{"compound": "amorphous Ta83Ga17 oxynitride with 8% N", "method": "ML-DFT-r2SCAN", "remark": "a learned potential made the glass", "static k value": 17.8}
{"compound": "amorphous Pb57Ba43 oxide", "method": "ML-DFT-r2SCAN", "remark": "a learned potential made the glass", "static k value": 15.4}
{"compound": "P0.55Lu0.22Si0.15Ca0.08O2.08 glass", "method": "ML-DFT-r2SCAN", "remark": "a learned potential made the glass", "static k value": 6.26}
{"compound": "La0.86W0.14Ox glass", "method": "ML-DFT-r2SCAN", "remark": "a learned potential made the glass", "static k value": 24.6}
{"compound": "Se0.56Sn0.25Si0.19 glass", "method": "ML-DFT-r2SCAN", "remark": "a learned potential made the glass", "static k value": 15.8}
{"compound": "Te0.7Mg0.16Ge0.14 glass", "method": "ML-DFT-r2SCAN", "remark": "a learned potential made the glass", "static k value": 24.2}
{"compound": "hafnium silicon zirconium oxynitride glass (Hf0.57Si0.32Zr0.11O0.959N0.694)", "method": "ML-DFT-r2SCAN", "remark": "a learned potential made the glass", "static k value": 17.9}
{"compound": "Al0.58Hf0.32Nb0.1O1.76 glass", "method": "ML-DFT-r2SCAN", "remark": "a learned potential made the glass", "static k value": 13.5}
{"compound": "Sn0.59Ge0.41Ox glass", "method": "ML-DFT-r2SCAN", "remark": "a learned potential made the glass", "static k value": 11.9}
{"compound": "Sn0.42Ga0.31Bi0.27O1.71 glass", "method": "ML-DFT-r2SCAN", "remark": "a learned potential made the glass", "static k value": 16.8}
{"compound": "Te0.86Zn0.14Ox glass", "method": "ML-DFT-r2SCAN", "remark": "a learned potential made the glass", "static k value": 21.4}
{"compound": "Te0.68S0.26Sb0.06 glass", "method": "ML-DFT-r2SCAN", "remark": "a learned potential made the glass", "static k value": 32.2}
{"compound": "Zr0.41Ge0.2Si0.2S0.19 glass", "method": "ML-DFT-r2SCAN", "remark": "a learned potential made the glass", "static k value": 19.3}
{"compound": "amorphous Sn60Ca21Se19 oxide", "method": "ML-DFT-r2SCAN", "remark": "a learned potential made the glass", "static k value": 13.0}
{"compound": "amorphous Hf56Si38Y6 oxide", "method": "ML-DFT-r2SCAN", "remark": "a learned potential made the glass", "static k value": 11.6}
{"compound": "Ti0.58Al0.42O1.79 glass", "method": "ML-DFT-r2SCAN", "remark": "a learned potential made the glass", "static k value": 19.4}
{"compound": "lanthanum silicon oxynitride glass (La0.96Si0.04O0.891N0.419)", "method": "ML-DFT-r2SCAN", "remark": "a learned potential made the glass", "static k value": 28.1}
{"compound": "lanthanum-silicon-tellurium-selenium glass (27 at.% La, 34 at.% Si, 25 at.% Te and 14 at.% Se)", "method": "ML-DFT-r2SCAN", "remark": "a learned potential made the glass", "static k value": 20.4}
{"compound": "Se0.61In0.17Te0.15Sn0.07 glass", "method": "ML-DFT-r2SCAN", "remark": "a learned potential made the glass", "static k value": 20.3}
{"compound": "amorphous Si72Al23Ir5 oxynitride with 58% N", "method": "ML-DFT-r2SCAN", "remark": "a learned potential made the glass", "static k value": 8.0}
{"compound": "amorphous Hf64Fe36 oxynitride with 20% N", "method": "ML-DFT-r2SCAN", "remark": "a learned potential made the glass", "static k value": 20.4}
{"compound": "amorphous Ag40Ga39In16Hf5 oxide", "method": "ML-DFT-r2SCAN", "remark": "a learned potential made the glass", "static k value": 14.7}
{"compound": "amorphous Si57Sn23Zn20 oxide", "method": "ML-DFT-r2SCAN", "remark": "a learned potential made the glass", "static k value": 7.12}
{"compound": "amorphous S82Sn18 oxide", "method": "ML-DFT-r2SCAN", "remark": "a learned potential made the glass", "static k value": 7.09}
{"compound": "amorphous Mg96Y4 oxide", "method": "ML-DFT-r2SCAN", "remark": "a learned potential made the glass", "static k value": 10.4}
{"compound": "amorphous Si43Al38Y19 oxynitride with 47% N", "method": "ML-DFT-r2SCAN", "remark": "a learned potential made the glass", "static k value": 10.6}
{"compound": "amorphous Si65Li25B10 oxide", "method": "ML-DFT-r2SCAN", "remark": "a learned potential made the glass", "static k value": 4.90}
{"compound": "amorphous Al68Si19Ca13 oxynitride with 17% N", "method": "ML-DFT-r2SCAN", "remark": "a learned potential made the glass", "static k value": 8.8}
{"compound": "amorphous Hf73Zr14Sn13 oxide", "method": "ML-DFT-r2SCAN", "remark": "a learned potential made the glass", "static k value": 19.0}
{"compound": "Ge0.51Si0.49Ox glass", "method": "ML-DFT-r2SCAN", "remark": "a learned potential made the glass", "static k value": 4.62}
{"compound": "Si0.56Sr0.2P0.18Al0.06O1.86 glass", "method": "ML-DFT-r2SCAN", "remark": "a learned potential made the glass", "static k value": 5.90}
{"compound": "Si0.84Al0.1Sr0.06Ox glass", "method": "ML-DFT-r2SCAN", "remark": "a learned potential made the glass", "static k value": 4.68}